Ca15Sb2Au2Se3N3 [Pm-3m] by ML-DFT-r2SCAN → F_vib including zero-point energy at 1000 K -405 meV/atom
VAg2CsSe2S2 [P2, #3] by ML-DFT-r2SCAN → F_vib including zero-point energy at 1000 K -469 meV/atom